Pnnm OsSb2(010) on P63/mmc InGaO3(11-20) was studied in ML-r²SCAN+rVV10 with HSE06 band edges, where its valence band offset of the film with respect to the substrate equals 2.3 eV.

tetragonal WO3(001) covered by cubic CsCl(110) was studied in ML-r²SCAN+rVV10 with HSE06 band edges, where its valence band offset of the film with respect to the substrate equals 1.3 eV.

Within ML-r²SCAN+rVV10 with HSE06 band edges, cubic LaAlO3(110) covered by cubic BeSe(110) is found to have a valence band offset of the film with respect to the substrate of 2.8 eV.

α-ZnAl2S4(111) covered by hexagonal InGaO3(0001) was studied in ML-r²SCAN+rVV10 with HSE06 band edges, where its valence band offset of the film with respect to the substrate equals -2.4 eV.

Within ML-r²SCAN+rVV10 with HSE06 band edges, zinc-blende ZnTe(110) covered by rhombohedral KPrO2(10-14), lattice match 3 (remark: 4f levels left out) is found to have a valence band offset of the film with respect to the substrate of -1.2 eV.

Within ML-r²SCAN+rVV10 with HSE06 band edges, InSe(0001) (P63/mmc) covered by TiO2(110) (P42/mnm) is found to have a valence band offset of the film with respect to the substrate of -2.5 eV.

orthorhombic InSbS3(001) covered by α-Cr2O3(10-11) was studied in ML-r²SCAN+rVV10 with HSE06 band edges, where its valence band offset of the film with respect to the substrate equals -0.7 eV.

triclinic HfZrO4(001) [baddeleyite (001)] covered by hexagonal BeO(10-10) was studied in ML-r²SCAN+rVV10 with HSE06 band edges, where its valence band offset of the film with respect to the substrate equals -0.3 eV.

columbite CaNb2O6(100) covered by TiO2(101) (I41/amd) was studied in ML-r²SCAN+rVV10 with HSE06 band edges, where its valence band offset of the film with respect to the substrate equals -1.0 eV.

Within ML-r²SCAN+rVV10 with HSE06 band edges, I4/m Ba2CaWO6(001) on I-4 Cu2ZnSnS4(100) is found to have a valence band offset of the film with respect to the substrate of -1.8 eV.

Within ML-r²SCAN+rVV10 with HSE06 band edges, tetragonal MgF2(100) covered by monoclinic YNbO4(010), lattice match 2 is found to have a valence band offset of the film with respect to the substrate of 2.6 eV.

Within ML-r²SCAN+rVV10 with HSE06 band edges, P4/nmm Ba2OTe(001) on Pca21 ZrO2(100) is found to have a valence band offset of the film with respect to the substrate of 2.9 eV.

cubic Li2Se(110) covered by cubic Xe(110) was studied in ML-r²SCAN+rVV10 with HSE06 band edges, where its valence band offset of the film with respect to the substrate equals -2.8 eV.

Within ML-r²SCAN+rVV10 with HSE06 band edges, Fm-3m RbF(100) on Fd-3m Ge(110) is found to have a valence band offset of the film with respect to the substrate of -3.9 eV.

sodalite-type Ca4Al6O13(100) covered by cubic CeO2(110) was studied in ML-r²SCAN+rVV10 with HSE06 band edges, where its valence band offset of the film with respect to the substrate equals 0.2 eV.

Within ML-r²SCAN+rVV10 with HSE06 band edges, I-42d CuInSe2(101) on P63/mmc MoTe2(0001) is found to have a valence band offset of the film with respect to the substrate of -0.3 eV.

α-BaCu2S2(001) covered by rock-salt NdN(100) was studied in ML-r²SCAN+rVV10 with HSE06 band edges (remark: 4f levels left out), where its valence band offset of the film with respect to the substrate equals 0.0 eV.

Pna21 ZnCl2(110) on R-3m MgB9N(10-11) was studied in ML-r²SCAN+rVV10 with HSE06 band edges, where its valence band offset of the film with respect to the substrate equals -2.9 eV.

rhombohedral NaErS2(10-14) covered by cubic CaF2(111) was studied in ML-r²SCAN+rVV10 with HSE06 band edges (remark: 4f levels left out), where its valence band offset of the film with respect to the substrate equals -4.5 eV.

Within ML-r²SCAN+rVV10 with HSE06 band edges, Pnma CaMnO3(010) on Cmcm SnSe(010) is found to have a valence band offset of the film with respect to the substrate of -2.1 eV.

Within ML-r²SCAN+rVV10 with HSE06 band edges, Fm-3m KBr(110) on R-3c TeO3(01-12) is found to have a valence band offset of the film with respect to the substrate of 1.7 eV.

tetragonal HfO2(101) covered by hexagonal Li3P(0001) was studied in ML-r²SCAN+rVV10 with HSE06 band edges, where its valence band offset of the film with respect to the substrate equals 3.9 eV.

Fm-3m NaCl(100) on Pn-3m Cu2O(110) was studied in ML-r²SCAN+rVV10 with HSE06 band edges, where its valence band offset of the film with respect to the substrate equals -3.4 eV.

Pnma Sr2Si(001) on P-3m1 Ac2O3(0001) was studied in ML-r²SCAN+rVV10 with HSE06 band edges, where its valence band offset of the film with respect to the substrate equals 3.4 eV.

Within ML-r²SCAN+rVV10 with HSE06 band edges, cubic CaS(100) covered by cubic Mg2Ge(110) is found to have a valence band offset of the film with respect to the substrate of 2.7 eV.

Within ML-r²SCAN+rVV10 with HSE06 band edges, R-3m Sb2Te3(0001) on Pnma NdBO3(100), fit 2 (remark: 4f levels left out) is found to have a valence band offset of the film with respect to the substrate of 2.5 eV.

P42/mnm Bi2MgO6(101) on I-42d AgInSe2(110) was studied in ML-r²SCAN+rVV10 with HSE06 band edges, where its valence band offset of the film with respect to the substrate equals -1.5 eV.

Within ML-r²SCAN+rVV10 with HSE06 band edges, cubic Li2Te(110) covered by monoclinic TaON(100) is found to have a valence band offset of the film with respect to the substrate of -1.8 eV.

Within ML-r²SCAN+rVV10 with HSE06 band edges, cubic GeTe(100) covered by cubic InP(100) is found to have a valence band offset of the film with respect to the substrate of -1.1 eV.

Within ML-r²SCAN+rVV10 with HSE06 band edges, cubic ZnSe(110) covered by tetragonal CdSnAs2(110) is found to have a valence band offset of the film with respect to the substrate of 0.9 eV.

cubic Ge(110) covered by cubic Li2Te(111) was studied in ML-r²SCAN+rVV10 with HSE06 band edges, where its valence band offset of the film with respect to the substrate equals -1.0 eV.

tetragonal SrMoO4(112) covered by cubic SiC2N4(100) was studied in ML-r²SCAN+rVV10 with HSE06 band edges, where its valence band offset of the film with respect to the substrate equals 1.3 eV.